Estimates for ideal, clean interfaces

| crystal | theory | remark | interfacial work of separation [J m⁻²] |
|---|---|---|---|
| Ag2O3(010)/cubic ZnS(110) | ML-r2SCAN+rVV10 | - | 2.22 |
| Pm-3m TbHg(111) on Pm-3m PdCu3(110) | ML-r2SCAN+rVV10 | - | 3.05 |
| Pbcn Mo2C(010) on Immm Na2PtO2(001) | ML-r2SCAN+rVV10 | this method failed a lab check: work of separation | 1.57 |
| K(110) on Al-ended Ti2AlN(0001) (211 MAX structure) | ML-r2SCAN+rVV10 | this method has passed no lab check, and failed one on pairs that react | 0.84 |
| Ti(0001)/Li(111) | ML-r2SCAN+rVV10 | - | 1.9 |
| Fm-3m VH2(111) on Pnma SrZnO2(001) | ML-r2SCAN+rVV10 | this method failed a lab check: work of separation | 1.27 |
| Mg4Nb2O9(0001)/Ag2BaS2(0001) | ML-r2SCAN+rVV10 | - | 0.94 |
| F-43m SiC(111)B on Fm-3m CaF2(111) | ML-r2SCAN+rVV10 | - | 0.65 |
| Be(0001)/RbYS2(10-14) | ML-r2SCAN+rVV10 | this method failed a lab check: work of separation | 0.6 |
| MgB2(10-10)/InSe(0001) [P63/mmc] | ML-r2SCAN+rVV10 | this method failed a lab check: work of separation | 1.02 |
| Sr-ended orthorhombic perovskite-type SrZrO3(010) covered by CuZn(110) | ML-r2SCAN+rVV10 | this method failed a lab check: a work of adhesion's change between two substrates | 0.98 |
| Im-3m Cr(110) on Pnma GdAlO3(001) | ML-r2SCAN+rVV10 | this method failed a lab check: work of separation | 2.13 |
| Nb6C5(11-1)/NbRh3(111) | ML-r2SCAN+rVV10 | - | 3.84 |
| ScNiBi(100)/tetragonal GeO2(100) | ML-r2SCAN+rVV10 | - | 1.67 |
| Pt2Ge(10-10)/BaPd(010) | ML-r2SCAN+rVV10 | - | 1.91 |
| fcc Co(110)/LuRh2(110) | ML-r2SCAN+rVV10 | - | 3.77 |